Approximate values from a learned model for known or invented materials (not first-principles results)

ML-r²SCAN predicts that amorphous Si–Zn–Ta–O–N (29.4 at.% Si, 5.3 at.% Zn, 3.4 at.% Ta, 40.2 at.% O and 21.6 at.% N) (remark: a learned potential made the glass) has a predicted band gap including tail states of 2.69 eV.
ML-r²SCAN predicts that a neutral vacancy on the Ca sublattice in tetragonal CaIrSi₃ (I4mm, tetragonal) (Ca-rich chemical potentials) has a defect formation enthalpy ΔH_f of 3.72 eV.
ML-r²SCAN predicts that the (001) surface of orthorhombic Hf₂IrPd (Pmma, orthorhombic) has a surface energy σ of 1.59 J/m².
ML-HSE06 with spin–orbit coupling predicts that the junction between In₀.₀₆₂₅Al₀.₉₃₇₅As₀.₆₈₇₅P₀.₃₁₂₅ and In₀.₁₈₇₅Al₀.₀₆₂₅Ga₀.₇₅As (substrate: GaAs(001)) (remark: this method failed a lab check) has a valence band offset of In₀.₀₆₂₅Al₀.₉₃₇₅As₀.₆₈₇₅P₀.₃₁₂₅ with respect to In₀.₁₈₇₅Al₀.₀₆₂₅Ga₀.₇₅As of -0.68 eV.
ML-r²SCAN with HSE06 band edges gives the Ge (111)/NiSb interface (remark: this method failed a lab check) an n-type barrier height of 0.64 eV.
ML-r²SCAN on a learned potential's paths predicts that O diffusion via vacancies in tetragonal Be₄Ge₃O₁₂Ti (I4mm, tetragonal) (ion charge: -2, path: the easiest) has a migration barrier E_m of 1.38 eV.
an ML model of a dielectric-dependent hybrid with spin–orbit coupling gives NaTaO3/Ba0.5Sr0.5TiO3 on La0.5Y0.5AlO3(001) (remark: this method failed a lab check) a conduction band offset of Ba₀.₅Sr₀.₅TiO₃ with respect to NaTaO₃ of -0.42 eV.
ML-r²SCAN gives a dilute Nb dopant in cubic Mn (manganese) (I-43m, cubic) a solution energy E_sol (elemental solute reference) of -0.26 eV.
ML-r²SCAN+rVV10 gives the (100) surface of triclinic Cs₃F₁₆O₂P₃ (P-1, triclinic) a surface energy σ of 0.19 J/m².
ML-r²SCAN gives tetragonal As₃Ca₂GaZr₄ (P-4m2, tetragonal) a plasma frequency ω_p of 2.78 eV.
ML-r²SCAN predicts that the (20-1) surface of monoclinic Al₂LaNi₄Zn₂ (C2/m, monoclinic) has a surface energy σ of 1.50 J/m².
ML-HSE06, on the structure from r²SCAN+U gives monoclinic NbP₂O₇ (niobium pyrophosphate) (P2₁, monoclinic) an optical dielectric constant ε_∞ calculated with HSE06 of 2.93.
ML-BEEF-vdW gives tetragonal MgN₅Zr₄ (I4/m, tetragonal) a predicted energy gap of 0.00 eV.
ML-r²SCAN+rVV10 predicts that orthorhombic CrN₄Tl₂ (Pnma, orthorhombic) has a G of 25.1 GPa.
ML-r²SCAN+rVV10 with HSE06 band edges predicts that tetragonal CuAlS₂ (110) with an anti-ThCr2Si2-type Gd₂BiO₂ (001) overlayer (remark: this method failed a lab check; 4f levels left out) has an n-type barrier height of 1.16 eV.
ML-PBEsol predicts that monoclinic AlCuMnPt₇ (P2₁/m, monoclinic) has a room-temperature resistivity of 34.3 μΩ-cm.
ML-HSE06 gives monoclinic Se₄Sn₃Sr (P2₁, monoclinic) a predicted energy gap of 1.10 eV.
ML-r²SCAN with HSE06 band edges gives WRh3 on 4H-SiC(0001) (remark: this method failed a lab check) an n-type barrier height of 1.83 eV.
ML-r²SCAN+rVV10 predicts that the Ga_In + In_Ga antisite pair in cubic ordered In₀.₂₅Ga₀.₇₅Sb (P-43m, cubic) (charge: 0) has a site-exchange energy for two neighboring atoms of -0.12 eV.
ML-r²SCAN predicts that cubic Ca₁₀O₂₆P₆ (P-43n, cubic) has a predicted energy gap of 2.37 eV.
ML-r²SCAN predicts that the (111) surface of monoclinic BeBi₄CsSe₁₀V (P2/m, monoclinic) has an IP of 5.04 eV.
ML-r²SCAN predicts that Zn8MnGa7O16 (C2/m) has a G of 57 GPa.
ML-r²SCAN+rVV10 gives a dilute Pd dopant in rhombohedral Sb (antimony) (R-3m, rhombohedral) a solution energy E_sol (elemental solute reference) of 0.13 eV.
ML-r²SCAN predicts that the (011) surface of monoclinic SrP₂O₆ (strontium metaphosphate) (P2₁/c, monoclinic) (from the bulk band edges) has an IP of 8.23 eV.